Machine-learning estimates (not first-principles results):

ML-r2SCAN predicts that CdPoO3 (space group P2_12_12_1) has a shear modulus of 31 GPa. ML-HSE06 predicts that C5H8Cu2N4 (space group Pna2_1) has an estimated band gap of 3.8 eV. ML-r2SCAN+rVV10 gives the (1 0 0) K3Li2La5Te10 surface (space group C2) a surface energy of 0.5 J/m2. ML-r2SCAN gives amorphous As79La17Ti4 oxide (remark: a learned potential made the glass) a formation energy of -2.2 eV/atom. ML-r2SCAN predicts that the (1 0 6) Ni2Pd3CuGa6 surface (space group P4/mmm) has a work function of 4.7 eV. ML-r2SCAN with HSE06 band edges predicts that an Ag vacancy (V_Ag) in Ag14Cd2O9 (space group P-3) (remark: further charges may be stable) has a transition level above valence band (0/-1) of 0.2 eV. ML-r2SCAN+rVV10 with HSE06 band edges predicts that the In(101)/Mg-terminated KMgF3(001) interface has an electron barrier of 4.2 eV. ML-r2SCAN predicts that Si26.8Y8.9O59.2N5.1 glass (remark: a learned potential made the glass) has a formation energy of -3.0 eV/atom. ML-r2SCAN predicts that amorphous Sn73Mg21Cu6 oxide (remark: a learned potential made the glass) has a static dielectric constant of 14. ML-r2SCAN with HSE06's shift gives 36.7ZnO·30.6SiO2·30.6WO3·2Ga2O3 glass (remark: a learned potential made the glass; this method failed a lab check) an estimated Tauc gap of 4.4 eV. ML-r2SCAN, quasi-harmonic to first order gives Y2Zr7TiN10 (space group R-3m) a mean linear thermal expansion at 300 K by r2SCAN of 7 10⁻⁶/K. ML-r2SCAN gives the (11-20) BaRu2Bi9 surface (space group P6/mmm) a surface energy of 0.4 J/m2. ML-r2SCAN predicts that a dilute Al dopant in Cr (space group Im-3m) has a heat of solution from its element of -0.4 eV. ML-r2SCAN with HSE06 band edges gives FeCo2Si/4H-SiC(0001) (remark: this method failed a lab check) an electron barrier of 1.4 eV. ML-r2SCAN gives yttrium in aluminum at 450 K a free energy of segregation to grain boundaries of -0.9 eV. ML-r2SCAN gives Ti3Ga4SbMo21W (space group R3m) an energy of formation of -0.1 eV/atom. ML-r2SCAN+rVV10 with HSE06 band edges predicts that a tetragonal CaWO4(001)/rhombohedral NaRhO2(10-14) stack has a valence offset (film less substrate) of -3.0 eV. ML-r2SCAN predicts that Ca6PS4 (space group P4_122) has an energy of formation of -2.0 eV/atom. ML-PBEsol predicts that the (10-18) surface of Ta4N5 (space group P63/mmc) has a work function of 4.0 eV. ML-r2SCAN+rVV10 predicts that hexagonal NbN(10-10)/cubic Si(100), coincidence cell 3 (remark: this method failed a lab check) has a work of separation of 1.8 J/m². ML-HSE06 predicts that Hf on La's site in Mo4LaO8 (space group C2/m) (remark: further charges may be stable) has a transition level above valence band (+1/0) of 1.5 eV. ML-r2SCAN predicts that the (10-10) InNb6S8 surface (space group P-6) has a work function of 4.1 eV. ML-r2SCAN predicts that the (0 1 1) LiGa3Ge2 surface (space group Imma) has a surface energy of 0.7 J/m2. ML-r2SCAN+rVV10 gives the (0001) EuHg7Mg8Se8Te8 surface (space group R3m) a surface energy of 0.4 J/m2. an ML model of the study of a defect (r2SCAN, against HSE06's band edges) gives a K dopant on a Sr site (K_Sr) in SrO2 (space group I4/mmm) (remark: further charges may be stable) a defect's formation energy in mid-gap, under the growth that favours it of -0.7 eV. ML-r2SCAN+rVV10 predicts that hexagonal V2AlC(10-10)/TiGeO4(100) [I4_1/amd] (remark: this method failed a lab check) has a work of separation of 1.3 J/m². ML-r2SCAN+rVV10 gives amorphous Ge22Sb12S21Te45 (remark: a learned potential made the glass) a formation energy of 0.0 eV/atom. ML-r2SCAN+D3 predicts that As29Te25Se46 glass (remark: a learned potential made the glass) has an estimated gap without tail states of 1.3 eV. ML-r2SCAN gives the (21-34) Ca2RhSi surface (space group R3m) a work function of 3.0 eV. ML-HSE06 + SOC gives the InAlAs (In fraction 0.25)–SiGe (Ge fraction 0.5) heterointerface on a (110) GaAs substrate (remark: this method failed a lab check) a hole barrier from the first layer into the second of -0.5 eV. ML-r2SCAN gives ZrNiRhIr (space group P3m1) an energy of formation of -0.6 eV/atom. ML-r2SCANh predicts that Al2Te5 (space group C2) (remark: without LO-TO splitting) has a top optical phonon of 356 cm-1.